# Machine-learning estimates for materials that may not exist (not calculations)

Within ML-r2SCAN+rVV10, the (0 1 0) face of orthorhombic Ir1 Mg2 [Cmcm, orthorhombic] is found to have a work function of 3.60 eV.